Properties predicted by machine learning for possibly hypothetical materials:

orthorhombic YCuC2 (Amm2, orthorhombic) / ML-r2SCAN meta-GGA / crystal density 5.55 g/cc
Na5Pa2InTe7S (I-4) / ML-r²SCAN+rVV10 / crystal density 5.24 g/cc
BaNb2S6 (Fddd) / ML-HSE06 hybrid DFT / crystal density 3.69 g/cc
Ca3Ni8O11 (Pmmn) / ML-r²SCAN+U+rVV10 / crystal density 5.63 g/cc
monoclinic Tm4N3 (P2_1, monoclinic) / ML-r2SCAN meta-GGA / crystal density 10.9 g/cc
orthorhombic ScIrSn2 (Cmcm, orthorhombic) / ML-r2SCAN meta-GGA / crystal density 9.7 g/cc
BaAgBiSe3 (Cmcm) / ML-r²SCAN+rVV10 / crystal density 6.87 g/cc
tetragonal Ag3VS4 (I-42m, tetragonal) / ML-r²SCAN+rVV10 / crystal density 4.74 g/cc